Estimates for ideal, clean interfaces

When a rock-salt LiH(100)/SnSe(111) [Cmcm] stack is calculated with surrogate r²SCAN+rVV10, the work of separation W_sep is 0.39 J/m².